crystal & symmetry & method & remark & estimated band gap [eV] \\
\hline
BaSrOTe & P4/nmm & ML-HSE & - & 2.60 \\
Sr(OH)Br & Pnma & ML-GW (G₀W₀@r2SCAN) & - & 7.25 \\
C7H7BrB2As & P21 & ML-HSE & - & 3.89 \\
Ba$_{2}$Sb & Pnma & ML-HSE & - & 0.00 \\
Ba$_{2}$Sr$_{2}$Fe$_{6}$O$_{13}$ & P$\bar{1}$ & ML-HSE & - & 4.29 \\
Li$_{3}$RuO$_{4}$ & P2/c & ML-HSE & - & 2.88 \\
zinc-blende PdH & - & ML-HSE06+D3 & - & 0.00 \\
TlTaSi$_{4}$ & P1 & ML-HSEsol & - & 0.00 \\
Ac3PO3 & R3c & ML-HSE & - & 2.07 \\
ErNb$_{2}$SbO$_{9}$ & C2/c & ML-HSE & 4f levels left out & 4.71 \\
NiGeO$_{4}$ & Pnma & ML-HSE & - & 2.23 \\
AsNbO$_{2}$N$_{2}$ & P2$_{1}$ & ML-DD-r2SCANH with spin-orbit coupling & - & 3.25 \\
PbZn$_{31}$S$_{32}$ & P$\bar{4}$3m & ML-HSE06 with spin-orbit coupling & - & 2.22 \\
Mg$_{23}$Zn$_{8}$SnS$_{32}$ & P$\bar{4}$2m & ML-DD-RSH-CAM with spin-orbit coupling & - & 2.86 \\
RaIn$_{6}$S$_{12}$ & P2$_{1}$/m & ML-GW (G₀W₀@r2SCAN) & - & 2.47 \\
Fr$_{2}$CsNaAmCdCl$_{10}$ & P2$_{1}$/m & ML-DD-RSH-CAM with spin-orbit coupling & - & 3.56 \\
Cs2HgAuCl6 & P-3m1 & ML-HSE & - & 0.75 \\
KLuGeS4 & P21 & ML-HSE & - & 3.50 \\
SrSe2F10 & C2/c & ML-HSE & - & 6.57 \\
Sr$_{2}$CaCu$_{4}$Ni$_{2}$Sb$_{6}$ & P4/mmm & ML-HSE & - & 0.00 \\
Sr$_{8}$Hf$_{2}$CGe$_{5}$O$_{24}$ & I4$_{1}$/amd & ML-HSE & - & 4.65 \\
Zn3In2O6 & R3m & ML-HSE & - & 2.23 \\
Sn$_{4}$I$_{7}$Cl & I4$_{1}$md & ML-HSE & - & 2.19 \\
TlGeTe$_{3}$ & R$\bar{3}$ & ML-HSE06+D3 & - & 0.57 \\